Estimated by a model fitted to DFT

1. 2H-WSe2, Ti on W's site next to interstitial Mn: ML-HSE06 (remark: shallow levels aren't counted) energy of the +1/0 transition above the valence band top 0.9 eV
2. monoclinic HfO2 in P21/c, complex of a vacancy on the oxygen site and interstitial copper: ML-estimated HSE06 energy released by the reaction v_O(0) + Cu_i(0) → v_O–Cu_i(0) 1.71 eV
3. silicon, carbon atom at an interstitial site paired with a lithium interstitial: estimated HSE06 (remark: shallow levels aren't counted) 0/-1 level relative to the VBM 1.05 eV
4. InGaZnO4 in P2/m, one Sn atom in place of a host Zn atom immediately neighbouring I occupying one O site, an ordered alloy: ML-estimated HSE06 pair binding energy for a Fermi level at mid-gap -1.01 eV
5. beta-Si3N4 in P63/m, O_N-Be_i pair: estimated HSE06 binding energy (positive if they attract) (Fermi level at mid-gap) 0.57 eV
6. fluorite CeO2, B_Ce-Zn_Ce pair: surrogate HSE06 binding energy of the complex formed via B_Ce(+2) + Zn_Ce(+1) → B_Ce–Zn_Ce(+3) 0.88 eV
7. Sc2O3, +1 state of Cu interstitial, bixbyite: ML-estimated r2SCAN migration barrier 0.85 eV
8. antiferrodistortive SrTiO3, complex of a C_Ti substitution and Fe in place of one Ti atom: estimated HSE06 binding energy (positive if they attract) (C_Ti(0) + Fe_Ti(-1) → C_Ti–Fe_Ti(-1)) 0.02 eV
9. gallium nitride (GaN), substitutional O impurity at the N site complexed with an interstitial vanadium atom: ML-DFT-HSE06 pairing energy for O_N⁺ + vanadiumᵢ⁰ ⇌ (O_N–vanadiumᵢ)⁺ (positive means attraction) 0.29 eV
10. cubic BAs in F-43m, As on B's site next to Te on As's site: surrogate HSE06 binding energy (positive if they attract) (Fermi level at the valence band's top) -1.47 eV
11. baddeleyite (ZrO2), substitutional Fe on the Zr sublattice next to an extra, interstitial C atom: estimated HSE06 (remark: shallow levels aren't counted) ε(0/-1) − E_V 3.3 eV
12. bixbyite Y2O3, C_O-Cl_i complex: ML-predicted HSE06 complex binding energy, C_O(+4) + Cl_i(+1) → C_O–Cl_i(+5) 2.48 eV
13. germanium, extra Cl atom between lattice sites and a vacancy left by a missing Ge atom on neighbouring sites: ML-HSE06 neutral complex dissociation energy 2.54 eV
14. cubic diamond (C), P_C substitution paired with a Co_i interstitial: ML-predicted HSE06 binding energy when E_F lies at mid-gap -1.29 eV
15. orthorhombic Si2N2O, C substituting N and migrating via a N vacancy in the 0 charge state: ML-estimated r2SCAN hopping barrier for long-range diffusion 4.51 eV
16. hafnon, HfSiO4, C_O bound to a nearest-neighbour O vacancy in charge state +2: ML-predicted HSE06 migration barrier 2.33 eV
17. zinc-blende GaSb, interstitial Sn in charge state +2: ML-estimated r2SCAN hopping barrier for long-range diffusion 1.15 eV
18. HfZrO4 in Pc, C_Hf substitution paired with Cd substituting for Hf, an ordered alloy: ML-predicted HSE06 energy lowering upon pairing, C_Hf(0) + Cd_Hf(-2) → C_Hf–Cd_Hf(-2) 0.67 eV
19. zinc-blende ZnSe, interstitial Na beside a Li interstitial: ML-HSE06 neutral complex dissociation energy -0.32 eV
20. bulk hexagonal BN, F on N's site next to Y on B's site: ML-predicted HSE06 charge-conserving binding energy for F_N(-2) + Y_B(0) → F_N–Y_B(-2) 3.57 eV
21. beta-Ga2O3 in C2/m, C on O's site next to Se on O's site: ML-HSE06 (remark: shallow levels aren't counted) transition level above valence band (+2/0) 2.19 eV
22. bixbyite In2O3 in Ia-3, Ga at an In site paired with Sc in place of one In atom: ML-estimated HSE06 (remark: shallow levels aren't counted) +1/0 charge-state transition energy above the VBM 0.52 eV
23. TaC in Fm-3m, Sn substituting C and migrating via a C vacancy, rock-salt: ML-predicted r2SCAN migration barrier 4.78 eV
24. CuAu-I ordered InGaAs2, tungsten atom occupying a gallium site next to an extra, interstitial indium atom, an ordered alloy: ML-HSE06 (remark: shallow levels aren't counted) +2/+1 ionization level above the VBM 0.44 eV
25. rock-salt MgO, P substituting for Mg as a nearest neighbour of one C atom in place of a host Mg atom: ML-estimated HSE06 binding energy when E_F lies at mid-gap 1.74 eV
26. zinc-blende GaP, As(P) diffusing via V(P), q = -2: ML-predicted HSE06 kinetic barrier to long-range diffusion 2.73 eV
27. bulk 2H-MoS2, +2 state of Cu on interstitial sites: estimated r2SCAN migration barrier 0.69 eV
28. α-SnO, nearest-neighbor pair of substitutional Sr on the Sn sublattice and La substituting for Sn: ML-estimated HSE06 pair binding energy for a Fermi level at the valence band's top 0.05 eV
29. zinc-blende InP in F-43m, Ga-on-P substitution directly beside a single Mg atom replacing In: ML-predicted HSE06 defect-pair binding energy for Ga_P(+2) + Mg_In(-1) → Ga_P–Mg_In(+1) 1.07 eV
30. Cu2O in Pn-3m, Y at a site normally held by Cu in the first coordination shell of H at an interstitial site: surrogate HSE06 binding energy (positive if they attract) (Y_Cu(+1) + H_i(0) → Y_Cu–H_i(+1)) 1.2 eV
31. wurtzite ZnO, Lu_Zn-Mn_i complex: estimated HSE06 (remark: shallow levels aren't counted) transition level above valence band (+1/0) 2.5 eV
32. hexagonal La2O3, single C atom replacing La and C at an interstitial site on neighbouring sites: ML-HSE06 fixed-charge binding energy (q = +1) 2.88 eV